Estimated by a model fitted to DFT

| Crystal | Method | Remark | Ideal work of separation [J/m2] |
|---|---|---|---|
| orthorhombic CaTi$_2$O$_4$(001)/bcc Na(100) interface | ML-r2SCAN+rVV10 | - | 0.58 |
| Pm-3m HoHg(110) on Fm-3m Co2MnSi(211) | ML-r2SCAN+rVV10 | - | 2.85 |
| trigonal Ag$_2$F(10$\bar{1}$0)/cubic BaSe(100) interface | ML-r2SCAN+rVV10 | this method failed a lab check: work of separation | 1.09 |
| hexagonal WS$_2$(0001)/PbFCl-type CaHBr(001) interface | ML-r2SCAN+rVV10 | - | 0.22 |